{"compound": "stack of two HfNI monolayers", "method": "ML-r²SCAN+rVV10", "remark": "this method failed a lab check", "separation energy per unit area [J/m^2]": 0.277}